Estimated by a model fitted to DFT

Al₃Sc (111) bonded to anatase-structured TiO₂ (001)
functional: ML-r2SCAN+rVV10
remark: this method failed a lab check: a work of adhesion's change between two substrates
ideal work of separation (W_sep): 1.57 J/m2

film of hexagonal BaAg₅ (0001) on α-BiNbO₄ (100)
functional: ML-r2SCAN+rVV10
remark: this method failed a lab check: work of separation
separation work: 1.29 J/m2

Pm-3m TiTc(100) on Im-3m Cs(100)
functional: ML-r2SCAN+rVV10
separation work: 1.02 J/m2

Ag (111) bonded to WB (110)
functional: ML-r2SCAN+rVV10
remark: this method has passed no lab check, and failed one on pairs that react
ideal work of separation (W_sep): 2.2 J/m2

film of face-centered cubic Ni (111) on hexagonal Pd₂Si (0001)
functional: ML-r2SCAN+rVV10
separation work: 3.76 J/m2

film of orthorhombic Mo₂C (010) on cubic Cs₂GeF₆ (111)
functional: ML-r2SCAN+rVV10
remark: this method failed a lab check: work of separation
separation work: 0.54 J/m2

W (110) bonded to CaTiO₃ (001)
functional: ML-r2SCAN+rVV10
remark: this method failed a lab check: a work of adhesion's change between two substrates
ideal work of separation (W_sep): 1.9 J/m2

film of cubic PbSe (100) on cubic YNiBi (100)
functional: ML-r2SCAN+rVV10
separation work: 1.54 J/m2

film of cubic LaS (100) on orthorhombic PtGe (011)
functional: ML-r2SCAN+rVV10
separation work: 1.75 J/m2

film of orthorhombic NiSi (111) on tetragonal BPO₄ (100)
functional: ML-r2SCAN+rVV10
remark: this method failed a lab check: work of separation
separation work: 0.55 J/m2

film of tetragonal MnAl (001) on tetragonal SrMoO₄ (101)
functional: ML-r2SCAN+rVV10
remark: this method failed a lab check: work of separation
separation work: 0.73 J/m2

film of L12 VRh₃ (111) on cubic Cu₃Au (100)
functional: ML-r2SCAN+rVV10
separation work: 3.96 J/m2

film of orthorhombic CsO (011) on α-CdP₂ (100)
functional: ML-r2SCAN+rVV10
separation work: 0.27 J/m2

film of tetragonal Ta₂Se (001) on bcc Li (100)
functional: ML-r2SCAN+rVV10
separation work: 1.04 J/m2

Hf (0001) bonded to Na₂O (110)
functional: ML-r2SCAN+rVV10
remark: this method failed a lab check: a work of adhesion's change between two substrates
ideal work of separation (W_sep): 1.98 J/m2

film of orthorhombic BaAu₂P₄ (001) on tetragonal CdZnTe₂ (112) [zincblende (110)]
functional: ML-r2SCAN+rVV10
separation work: 0.64 J/m2

P-6m2 MoP(10-11) on P63/mmc Re(0001)
functional: ML-r2SCAN+rVV10
separation work: 4.59 J/m2

film of face-centered cubic Ag (100) on fluorite-type NiSi₂ (111)
functional: ML-r2SCAN+rVV10
separation work: 2 J/m2

Li (110) bonded to ZrO2-terminated BaZrO₃ (001)
functional: ML-r2SCAN+rVV10
remark: this method failed a lab check: a work of adhesion's change between two substrates
ideal work of separation (W_sep): 1.06 J/m2

film of rhombohedral Bi (01-12) on tetragonal HgCdTe₂ (112) [zincblende (110)]
functional: ML-r2SCAN+rVV10
remark: this method failed a lab check: work of separation
separation work: 0.36 J/m2

P-6m2 NbN(10-10) on I4/mmm Gd2BiO2(001)
functional: ML-r2SCAN+rVV10
separation work: 2.89 J/m2

film of cubic Fe (111) on α-Al (110)
functional: ML-r2SCAN+rVV10
separation work: 4.07 J/m2

I4/m Ta4N5(100) on I4/mmm Th2N2Te(101)
functional: ML-r2SCAN+rVV10
remark: this method failed a lab check: work of separation
separation work: 1.94 J/m2

film of half-Heusler LiAlGe (110) on tetragonal Pb₂ZrTiO₆ (110) [perovskite (100)]
functional: ML-r2SCAN+rVV10
separation work: 1.34 J/m2

film of TaN (11-20) [P-62m] on hexagonal WS₂ (0001)
functional: ML-r2SCAN+rVV10
remark: this method failed a lab check: work of separation
separation work: 0.29 J/m2

film of orthorhombic CaAg (010) on cubic LaN (100)
functional: ML-r2SCAN+rVV10
remark: this method failed a lab check: work of separation
separation work: 0.78 J/m2

film of fcc Au (100) on β-TeO₃ (11-20)
functional: ML-r2SCAN+rVV10
remark: this method failed a lab check: work of separation
separation work: 1.57 J/m2

film of cubic SiC₂N₄ (100) on monoclinic LuTaO₄ (11-1)
functional: ML-r2SCAN+rVV10
separation work: 0.97 J/m2

film of cubic Laves phase PrPt₂ (100) on bcc K (111)
functional: ML-r2SCAN+rVV10
separation work: 1.18 J/m2

I4/mmm Mn2Au(001) on P-62m TaN(11-20)
functional: ML-r2SCAN+rVV10
separation work: 2.95 J/m2

Cd (0001) bonded to TiSi (110)
functional: ML-r2SCAN+rVV10
remark: this method has passed no lab check, and failed one on pairs that react
ideal work of separation (W_sep): 1.43 J/m2

film of hexagonal TaS₂ (0001) on cubic CoSi₂ (111)
functional: ML-r2SCAN+rVV10
separation work: 1.25 J/m2